Surrogate-model predictions

crystal	method	remark	result
CuZn(110) in contact with MgO(001)	ML-predicted r2SCAN+rVV10	this method failed a lab check: a work of adhesion's change between two substrates	interface separation energy 0.6 J m-2
PbS(100)/RbHoO₂(0001)	ML-predicted r2SCAN+rVV10	-	work of separation per unit area 0.3 J m-2
HfPdSn(100)/MoSe₂(0001)	ML-predicted r2SCAN+rVV10	-	work of separation per unit area 0.7 J m-2
VTc(111)/InP(111)A	ML-predicted r2SCAN+rVV10	this method failed a lab check: work of separation	work of separation per unit area 3.4 J m-2
SrSnO₃(001)/orthorhombic CsPbBr₃(010)	ML-predicted r2SCAN+rVV10	-	work of separation per unit area 0.7 J m-2
Ca₃WO₆(10-1)/CsPbF₃(110)	ML-predicted r2SCAN+rVV10	-	work of separation per unit area 1 J m-2
P-3m1 Li2CeP2(0001) on R-3m KPrO2(0001)	ML-predicted r2SCAN+rVV10	-	work of separation per unit area 0.5 J m-2
TiH₂(112)/Ca₃PN(100)	ML-predicted r2SCAN+rVV10	this method failed a lab check: work of separation	work of separation per unit area 1.7 J m-2
W(110) in contact with SrMoO₄(112)	ML-predicted r2SCAN+rVV10	this method failed a lab check: a work of adhesion's change between two substrates	interface separation energy 1.2 J m-2
Ru(10-11)/NiTe₂(0001)	ML-predicted r2SCAN+rVV10	-	work of separation per unit area 2.5 J m-2
P2/c MgWO4(010) on R-3m TlSbTe2(0001)	ML-predicted r2SCAN+rVV10	-	work of separation per unit area 0.2 J m-2
CuGaSe₂(101)/SrBi₂Ta₂O₉(110)	ML-predicted r2SCAN+rVV10	-	work of separation per unit area 0.8 J m-2
hexagonal Co(0001)/monoclinic Ga₂O₃(100)	ML-predicted r2SCAN+rVV10	this method failed a lab check: work of separation	work of separation per unit area 1 J m-2
P4/mmm FePt(101) on Fddd RuGa2(001)	ML-predicted r2SCAN+rVV10	this method failed a lab check: work of separation	work of separation per unit area 3.9 J m-2
CaGeN₂(110)/CaCl₂(010)	ML-predicted r2SCAN+rVV10	-	work of separation per unit area 0.5 J m-2
Ta(110)/cubic CuI(110)	ML-predicted r2SCAN+rVV10	this method failed a lab check: work of separation	work of separation per unit area 2 J m-2
HfSe₂(0001)/Rb₂Se(111)	ML-predicted r2SCAN+rVV10	-	work of separation per unit area 0.2 J m-2
YbHg(110)/YbSi₂(11-20)	ML-predicted r2SCAN+rVV10	-	work of separation per unit area 1.8 J m-2
YSi(010)/YCu₅(11-21)	ML-predicted r2SCAN+rVV10	-	work of separation per unit area 2.1 J m-2
Cr₅B₃(001)/TiGa₃(001)	ML-predicted r2SCAN+rVV10	-	work of separation per unit area 5.5 J m-2
Y₂C(0001)/BaSiO₃(001)	ML-predicted r2SCAN+rVV10	this method failed a lab check: work of separation	work of separation per unit area 0.7 J m-2
ScRh₃(100)/zinc-blende BN(100)	ML-predicted r2SCAN+rVV10	this method failed a lab check: work of separation	work of separation per unit area 3.5 J m-2
AgGaTe₂(101)/YPtSb(100)	ML-predicted r2SCAN+rVV10	-	work of separation per unit area 1.2 J m-2
NbB(111)/SrTa₂O₆(100)	ML-predicted r2SCAN+rVV10	this method failed a lab check: work of separation	work of separation per unit area 1.5 J m-2
Ni₃C(10-14)/Ru(0001)	ML-predicted r2SCAN+rVV10	-	work of separation per unit area 4.4 J m-2
Ru(0001) on V2C(111) (ζ-Fe2N structure)	ML-predicted r2SCAN+rVV10	this method has passed no lab check, and failed one on pairs that react	interface separation energy 4.4 J m-2
P63/mmc Ti2InN(0001) on Pn-3m Cu2O(111)	ML-predicted r2SCAN+rVV10	this method failed a lab check: work of separation	work of separation per unit area 4.8 J m-2
P21/c Pt5Se4(001) on P6222 NbSi2(10-10)	ML-predicted r2SCAN+rVV10	-	work of separation per unit area 2.8 J m-2
WSi₂(101)/Rh₂P(100)	ML-predicted r2SCAN+rVV10	-	work of separation per unit area 5 J m-2
Al(100)/Bi₂MoO₆(100)	ML-predicted r2SCAN+rVV10	this method failed a lab check: work of separation	work of separation per unit area 1 J m-2
PbI₂(0001)/AgInO₂(01-12)	ML-predicted r2SCAN+rVV10	-	work of separation per unit area 0.3 J m-2
AgCd₂GaS₄(100)/CaO(100)	ML-predicted r2SCAN+rVV10	-	work of separation per unit area 0.7 J m-2